Estimated by a model fitted to DFT

BN in F4̄3m, F–Al defect pair (Fᵢ–Al_B) by ML-predicted HSE -> binding energy (> 0 is attractive) for Al_B (q = 0) + Fᵢ (q = -1) -> (Al_B-Fᵢ) (q = -1) 0.6 eV
monoclinic HfO₂, Fe–Te defect pair (Feᵢ–Te_O) by ML-HSE -> binding energy (> 0 is attractive) for E_F = E_v + E_g/2 0.54 eV
CaF₂ in Fm3̄m, N–Ga defect pair (NF–GaF) by estimated HSE -> binding energy (> 0 is attractive) for n-type limit, E_F = E_c -0.59 eV
quartz (SiO₂) in P3₂21, Be–As defect pair (Beᵢ–As_O) by surrogate HSE -> binding energy (> 0 is attractive) for As_O (q = -1) + Beᵢ (q = +2) -> (As_O-Beᵢ) (q = +1) 3.77 eV
4H-SiC in P6₃mc, O–Al defect pair (OSi–AlSi) by ML-estimated HSE -> binding energy (> 0 is attractive) for Al_Si (q = -1) + O_Si (q = +1) -> (Al_Si-O_Si) (q = 0) 0.83 eV
cubic diamond (C), H–Ga defect pair (Hᵢ–Ga_C) by ML-HSE -> binding energy (> 0 is attractive) for Ga_C (q = -1) + Hᵢ (q = -1) -> (Ga_C-Hᵢ) (q = -2) -1.27 eV
zinc-blende GaAs in F4̄3m, Be–Mg defect pair (Beᵢ–Mg_Ga) by surrogate HSE -> binding energy (> 0 is attractive) for Mg_Ga (q = -1) + Beᵢ (q = +2) -> (Mg_Ga-Beᵢ) (q = +1) 0.9 eV
corundum (Al₂O₃), Ta–Si defect pair (TaAl–SiAl) by ML-estimated HSE -> binding energy (> 0 is attractive) for E_F = E_v + E_g/2 -0.71 eV